# Machine-learning estimates

We ran ML-HSE06 on a native O interstitial (O<sub>i</sub>) in orthorhombic Sr<sub>3</sub>Ti<sub>2</sub>O<sub>7</sub> (Fmm2, no. 42) (remark: further charges may be stable) and found that its transition level above valence band (+1/0) is 0.82 eV. When interstitial Be in CdZn2Be2S5 (C2) is calculated with ML-HSE06 (remark: further charges may be stable), the transition level above valence band (+1/0) is 2.96 eV. When a native Sc interstitial (Sc<sub>i</sub>) in cubic Sc<sub>3</sub>Bi<sub>5</sub>O<sub>12</sub> (Ia-3d, no. 230) is calculated with ML-r2SCAN with HSE06 band edges (remark: further charges may be stable), the transition level above valence band (+1/0) is 2.84 eV. When Zr on Y's site in YMg3AsP2 (P21/m) is calculated with ML-DD-RSH-CAM (remark: further charges may be stable), the transition level above valence band (+1/0) is 1.12 eV. We ran ML-r2SCAN with HSE06 band edges on a P substitutional on O (PO) in rhombohedral AuOF (R-3, no. 148) (remark: further charges may be stable) and found that its transition level above valence band (+1/0) is 1.56 eV. We ran ML-HSE06 on a Ca antisite on the Ge site (CaGe) in rhombohedral Ca<sub>3</sub>Ge<sub>2</sub> (R-3, no. 148) (remark: further charges may be stable) and found that its transition level above valence band (+1/0) is 0.32 eV. We ran ML-r2SCAN with HSE06 band edges on Pr on Ba's site in Ba4Sb6O19 (I23) (remark: further charges may be stable; 4f levels left out) and found that its transition level above valence band (+1/0) is 2.65 eV. We ran ML-r2SCAN with HSE06 band edges on H in an interstitial position (H<sub>i</sub>) in hexagonal silicon (Si) (P6<sub>3</sub>/mmc, no. 194) (remark: further charges may be stable) and found that its transition level above valence band (+1/0) is 0.52 eV.